Task: estimate the ML-r²SCAN+rVV10 shifted to the HSE06 gap result for In4YNp3S8 (R-3m).
Answer: index of refraction for c-polarized light (589 nm) 3.17

Q: What does ML-r²SCAN+rVV10 shifted to the HSE06 gap give for RbY3Hf2O9 (P2_1)?
A: The index of refraction for c-polarized light (589 nm) is 1.93.

Q: What does ML-r²SCAN+rVV10 shifted to the HSE06 gap give for K2CeCl6 (P-3m1)?
A: The index of refraction for c-polarized light (589 nm) is 1.84.

Task: estimate the ML-r²SCAN shifted to the HSE06 gap result for FrK2ReO4 (I-4).
Answer: index of refraction for c-polarized light (589 nm) 1.83

Task: estimate the ML-r²SCAN shifted to the HSE06 gap result for SrCa2MoO6 (P2_1/c).
Answer: index of refraction for c-polarized light (589 nm) 2.18

Task: estimate the ML-r²SCAN shifted to the HSE06 gap result for CsSn2(AsO4)3 (R-3c).
Answer: index of refraction for c-polarized light (589 nm) 1.74

Task: estimate the ML-r²SCAN+rVV10 shifted to the HSE06 gap result for C12H16N2O4S2 (P21).
Answer: index of refraction for c-polarized light (589 nm) 1.79

Task: estimate the ML-r²SCAN shifted to the HSE06 gap result for BaPd2F6 (I4/mmm).
Answer: index of refraction for c-polarized light (589 nm) 2.03

Q: What does ML-r²SCAN+rVV10 shifted to the HSE06 gap give for Na2ReF6 (R-3)?
A: The index of refraction for c-polarized light (589 nm) is 1.50.

Task: estimate the ML-r²SCAN shifted to the HSE06 gap result for Li3BaMnN3 (R-3).
Answer: index of refraction for c-polarized light (589 nm) 2.71

Task: estimate the ML-r²SCAN+rVV10 shifted to the HSE06 gap result for Li7In11Ge7Te29Se3 (Pc).
Answer: index of refraction for c-polarized light (589 nm) 3.38

Task: estimate the ML-r²SCAN shifted to the HSE06 gap + spin-orbit coupling result for Rb3TeSe2 (Cm).
Answer: index of refraction for c-polarized light (589 nm) 2.66

Task: estimate the ML-r²SCAN+rVV10 shifted to the HSE06 gap result for PoSe (P212121).
Answer: index of refraction for c-polarized light (589 nm) 4.58

Q: What does ML-r²SCAN shifted to the HSE06 gap give for CaTm2Se4 (Pnma)?
A: The index of refraction for c-polarized light (589 nm) is 2.68.

Q: What does ML-r²SCAN shifted to the HSE06 gap give for Sr2Ag2TeSeF2 (P4mm)?
A: The index of refraction for c-polarized light (589 nm) is 2.54.

Task: estimate the ML-r²SCAN+U+rVV10 shifted to the HSE06 gap result for Fr4Cs6Co5Br20 (P2_1).
Answer: index of refraction for c-polarized light (589 nm) 1.78